- amorphous hafnium zinc niobium oxide (Zn/(Hf+Zn+Nb) = 0.26, Nb/(Hf+Zn+Nb) = 0.24): ML-r2SCAN+rVV10 (remark: a learned potential made the glass) density (d) 7.4 g/cm^3
- a-Nb–Ge–As (38 at.% Nb, 36 at.% Ge and 26 at.% As): ML-r2SCAN+rVV10 (remark: a learned potential made the glass) density (d) 6.8 g/cm^3
- amorphous tin gallium zinc oxide (Ga/(Sn+Ga+Zn) = 0.25, Zn/(Sn+Ga+Zn) = 0.18): ML-r2SCAN+rVV10 (remark: a learned potential made the glass) density (d) 6.2 g/cm^3
- a-SiAlCaON (25.7 at.% Si, 7.2 at.% Al, 4.9 at.% Ca, 52.2 at.% O and 9.9 at.% N): ML-r2SCAN+rVV10 (remark: a learned potential made the glass) density (d) 2.6 g/cm^3
- amorphous Si75Mg15B10 oxynitride with 79% N: ML-r2SCAN+rVV10 (remark: a learned potential made the glass) density (d) 2.9 g/cm^3
- a-SiBON (24.2 at.% Si, 16.8 at.% B, 29.5 at.% O and 29.5 at.% N): ML-r2SCAN+rVV10 (remark: a learned potential made the glass) density (d) 2.4 g/cm^3
- amorphous hafnium aluminum oxide (Al/(Hf+Al) = 0.31): ML-r2SCAN+rVV10 (remark: a learned potential made the glass) density (d) 8.0 g/cm^3
- Ti–Fe–B amorphous alloy (78 at.% Ti, 16 at.% Fe and 6 at.% B): ML-r2SCAN meta-GGA (remark: a learned potential made the glass) density (d) 5.0 g/cm^3
- amorphous lanthanum hafnium aluminum scandium oxide (Hf/(La+Hf+Al+Sc) = 0.27, Al/(La+Hf+Al+Sc) = 0.22, Sc/(La+Hf+Al+Sc) = 0.22): ML-r2SCAN+rVV10 (remark: a learned potential made the glass) density (d) 6.1 g/cm^3
- amorphous S57Li38Zr5 oxide: ML-r2SCAN+rVV10 (remark: a learned potential made the glass) density (d) 2.9 g/cm^3
- amorphous Sn77Zr14Ge9 oxide: ML-r2SCAN+rVV10 (remark: a learned potential made the glass) density (d) 6.2 g/cm^3
- amorphous Co68Ti15W13Mo4: ML-r2SCAN meta-GGA (remark: a learned potential made the glass) density (d) 10.1 g/cm^3
- amorphous aluminum zirconium hafnium oxide (Zr/(Al+Zr+Hf) = 0.31, Hf/(Al+Zr+Hf) = 0.05): ML-r2SCAN+rVV10 (remark: a learned potential made the glass) density (d) 4.4 g/cm^3
- amorphous titanium tantalum indium silicon oxide (Ta/(Ti+Ta+In+Si) = 0.12, In/(Ti+Ta+In+Si) = 0.11, Si/(Ti+Ta+In+Si) = 0.1): ML-r2SCAN+rVV10 (remark: a learned potential made the glass) density (d) 4.7 g/cm^3
- amorphous lanthanum zinc oxide (Zn/(La+Zn) = 0.34): ML-r2SCAN+rVV10 (remark: a learned potential made the glass) density (d) 6.1 g/cm^3
- amorphous yttrium gallium lanthanum oxide (Y0.69Ga0.21La0.1O1.5): ML-r2SCAN+rVV10 (remark: a learned potential made the glass) density (d) 5.3 g/cm^3
- a-Ge–Te (54 at.% Ge and 46 at.% Te): ML-r2SCAN+rVV10 (remark: a learned potential made the glass) density (d) 5.5 g/cm^3
- amorphous barium tantalum titanium oxide (Ta/(Ba+Ta+Ti) = 0.09, Ti/(Ba+Ta+Ti) = 0.03): ML-r2SCAN+rVV10 (remark: a learned potential made the glass) density (d) 5.7 g/cm^3
- amorphous Co54Al30P12B4 oxide: ML-r2SCAN+rVV10 (remark: a learned potential made the glass) density (d) 4.0 g/cm^3
- amorphous silicon phosphorus indium oxide (P/(Si+P+In) = 0.32, In/(Si+P+In) = 0.1): ML-r2SCAN+rVV10 (remark: a learned potential made the glass) density (d) 2.7 g/cm^3
- amorphous hafnium tantalum oxide (Ta/(Hf+Ta) = 0.03): ML-r2SCAN+rVV10 (remark: a learned potential made the glass) density (d) 9.5 g/cm^3
- amorphous Zr78Al13Mg9 oxide: ML-r2SCAN+rVV10 (remark: a learned potential made the glass) density (d) 5.1 g/cm^3
- a-Ga–Ge–Sb–Te (21 at.% Ga, 19 at.% Ge, 44 at.% Sb and 16 at.% Te): ML-r2SCAN+rVV10 (remark: a learned potential made the glass) density (d) 5.7 g/cm^3
- a-AlHfSrON (33.6 at.% Al, 6.3 at.% Hf, 4.9 at.% Sr, 29.8 at.% O and 25.4 at.% N): ML-r2SCAN+rVV10 (remark: a learned potential made the glass) density (d) 4.4 g/cm^3